# Predictions of a model fitted to DFT for possibly hypothetical materials (not first-principles results)

Formula; Space group; Case; Method; Surface energy per unit area [J m-2]
KN2I3; C2/m; (201) surface; ML-r²SCAN+rVV10; 0.14